Approximate values: calculated results with some random noise added.

Evaluating the energy for Si-site substitution in the second Si₀.₇₅Ge₀.₂₅ atomic layer with respect to the main interfacial site for N in place of Ge or Si at the interface of Si on Si0.75Ge0.25(001) (1.66×10¹⁴ per cm²) (remark: another sort of site lies lower; the alloy is an ordered stand-in; a nearly equal site gives another shift) with approximate r2SCAN gives -0.03 eV.
Applied to Se in place of P at the interface of In0.5Al0.5P on In0.5Ga0.5P(001) (1.55×10¹⁴ per cm²), approximate HSE06 gives the ΔE (substituting for P in bulk In₀.₅Ga₀.₅P, relative to the main interface site) as about -0.03 eV.
Within approximate HSE06, the pairing energy for (Cl_{O}–Sc_{Zr}) (q = 0) formed from Cl_{O} (q = +1) + Sc_{Zr} (q = -1) (isolated defects minus complex) for the Cl-Sc pair (Cl_{O}–Sc_{Zr}) in m-ZrO₂ comes to 0.59 eV.
The approximate r2SCAN+rVV10 with HSE06 band edges functional places the conduction band step from Cu₂WS₄ to Bi₄Ge₃O₁₂ for I-43d Bi4Ge3O12(100) on I-42m Cu2WS4(001) at about 0.86 eV.
Question: For a R3̄m RbLaO₂ (101̄4)/Fm3̄m Li₂S (110) stack, what is the valence band step from Li₂S to RbLaO₂ in approximate r2SCAN+rVV10 with HSE06 band edges? Answer: -1.2 eV.
The approximate r2SCAN+rVV10 with HSE06 band edges data give the conduction band step from B to K₂S₃ for a Cmc2₁ K₂S₃ (100)/R3̄m B (112̄0) stack as about -0.41 eV.
With the approximate r2SCAN+rVV10 functional, the separation work for R-3m GeSb2Te4(0001) on I-42m Ag2ZnSnS4(110) works out to 0.10 J m⁻².
Approximate HSE06 predicts the acceptor level (0/-1) above Ev for S on P's site next to a vacancy of In in zinc-blende InP (F-43m) (remark: S_P–v_In can rearrange into a lower defect) to be 0.6 eV.
With approximate r2SCAN, the transition level (0/-2) above Ev for Ga on Zr's site next to Sc on Zr's site in monoclinic ZrO2 (P21/c) (remark: the host may rearrange around Ga_Zr–Sc_Zr(0)) is about 0.8 eV.
The approximate r2SCAN acceptor level (0/-1) above Ev for S-site C (C_{S}) in molybdenite (MoS₂) (P6₃/mmc) is 0.66 eV.
The entry for F diffusing interstitially in corundum Al₂O₃ (R3̄c, singly positive) (remark: At the highest saddle the closed shell isn't the lowest electronic state) records the approximate r2SCAN migration energy barrier Em parallel to the (0 0 1) plane as about 2.16 eV.
In this work, the valence band step from CdPSe₃ to ZrNI for CdPSe3 on ZrNI (remark: this method failed a lab check: barrier for holes) at the approximate r2SCAN+rVV10 with HSE06 band edges level is about 1.23 eV.
For the B-Na pair (B_{Mg}–Na_{Mg}) in rock-salt MgO, the approximate r2SCAN pairing energy for (B_{Mg}–Na_{Mg}) (q = -1) formed from B_{Mg} (q = 0) + Na_{Mg} (q = -1) (isolated defects minus complex) is about 0.30 eV.
With the approximate r2SCAN+rVV10 with HSE06 band edges functional, the valence band step from RbNdS₂ to YVO₄ for an I4₁/amd YVO₄ (100)/R3̄m RbNdS₂ (0001) stack (remark: 4f levels left out) works out to -3.65 eV.
